Estimates from a network trained on simulations for materials that may not exist (not calculations)

As₃BLa [P2₁/c], vacancy-mediated lanthanum self-diffusion, ion charge: 3, path: the easiest by ML-r²SCAN on a learned potential's paths → E_mig 1.8 eV
Zr2ZnC [P63/mmc], C migration by the vacancy mechanism, path: the easiest by ML-r²SCAN on a learned potential's paths → E_mig 2.3 eV
O₁₂SrTi₄Zn₃ [I4mm], vacancy-mediated zinc self-diffusion, ion charge: 2, path: the easiest by ML-r²SCAN on a learned potential's paths → E_mig 1.2 eV
As₂Ni₄Y [P4̄], nickel diffusing interstitially, path: the easiest by ML-r²SCAN on a learned potential's paths → E_mig 0.6 eV
GeO₈Sr₆ [Fm3̄m], strontium diffusing interstitially, ion charge: 2, path: the easiest by ML-HSE06 on a learned potential's paths → E_mig 2.0 eV
C₂FrO₆Y [C2/c], vacancy-mediated oxygen self-diffusion, ion charge: -2, path: the easiest by ML-r²SCAN on a learned potential's paths → E_mig 0.6 eV
Cu₂F₆Tl [C2/m], vacancy-mediated thallium self-diffusion, path: the easiest by ML-r²SCAN on a learned potential's paths → E_mig 0.9 eV
diphosphorus trisulfide [Pnma], sulfur diffusing interstitially, path: the easiest by ML-HSE06 on a learned potential's paths → E_mig 0.5 eV
Ba₄Cu₂In₃Pd₆Zn₉ [C2], vacancy-mediated palladium self-diffusion, path: the easiest by ML-r²SCAN on a learned potential's paths → E_mig 1.2 eV
CaLa2S4 [Fd-3m], Ca migration by the interstitial mechanism, charge: 2, path: the easiest by ML-r²SCAN on a learned potential's paths → E_mig 0.9 eV
O₈Ti₃Zn₂ [Pmc2₁], vacancy-mediated oxygen self-diffusion, ion charge: -2, path: the easiest by ML-HSE06 on a learned potential's paths → E_mig 0.8 eV
Ga₂O₆TiZn [P6₃mc], vacancy-mediated titanium self-diffusion, ion charge: 2, path: the easiest by ML-r²SCAN on a learned potential's paths → E_mig 2.2 eV
Br₆Ca₄O [P6₃mc], vacancy-mediated bromine self-diffusion, ion charge: -1, path: the easiest by ML-r²SCAN+rVV10 on a learned potential's paths → E_mig 0.4 eV
YBiS3 [Pnma], Y migration by the vacancy mechanism, charge: 3, path: the easiest by ML-r²SCAN on a learned potential's paths → E_mig 1.8 eV
Pd₉Ti₂Tm [P4/mmm], vacancy-mediated titanium self-diffusion, path: the easiest by ML-r²SCAN on a learned potential's paths → E_mig 2.4 eV
BaO2 [I4/mmm], Ba migration by the vacancy mechanism, charge: 2, path: the easiest by ML-r²SCAN on a learned potential's paths → E_mig 1.2 eV